Tb3Cu4Si4 in Immm; ML-r²SCAN; plasma energy ħω_p: 3.26 eV
MgAl2Se4 in R-3m, point defect Li_Mg; ML-r²SCAN+rVV10 with HSE06 band edges (remark: further charges may be stable); transition level ε(1−/0) measured from the VBM: 0.65 eV
Na4CaP2 in R-3m; ML-r²SCAN+rVV10; hole effective mass: 1.09 m₀
Fm-3m MgO(100) on C2/c BaSiO3(11-1); ML-r²SCAN+rVV10 with HSE06 band edges; hole barrier from the film into the substrate: 1.52 eV
AcMg3As3 in R-3, (10-11) surface; ML-r²SCAN+rVV10; surface formation energy: 0.74 J/m2
InHf5N3(100) surface in C2/m; ML-GGA-PBEsol; vacuum work function: 3.88 eV
SiO2/HfO2 (amorphous, oxide dipole layer with Ag/Tl = 50/50); ML-r²SCAN (remark: a learned potential made the glass; this method failed a lab check; the HfO2 is largely crystalline); change in threshold voltage: -1.009 V
zinc telluride (110) covered by LaCu2; ML-r²SCAN; energy per unit interface area: -1.13 J/m2
Nb2Hf2O9/silicon gate stack; ML-r²SCAN with hybrid band edges (remark: a learned potential made the glass; this method failed a lab check); electron barrier from the semiconductor into the insulator: 0.46 eV
Ba2PdBr6 in Cmce; ML-r²SCAN (remark: without LO-TO splitting); highest-frequency Γ mode without LO–TO splitting: 238 cm^-1
HfNbSi in P4/nmm; ML-r²SCAN; bulk modulus: 167 GPa
RbPtPaTe3 in Cmcm; ML-r²SCAN+rVV10; electron effective mass m*: 14.5 m₀
AcLaCo8O16 in P2/c; ML-r²SCAN+U, with HSE06's ε∞; ε_s: 13.7
Pr2Lu2Cd6SiO14 in P2/m; ML-r²SCAN+rVV10; ΔE_f: -2.47 eV atom⁻¹
Sr4GeSiB4O14(110) surface in P-4, from the bulk band edges; ML-r²SCAN; E_vac − E_VBM: 5.65 eV
Ru(0001) on BaSO4(001) (baryte structure); ML-r²SCAN+rVV10 with HSE06 band edges; electron Schottky barrier: 3.98 eV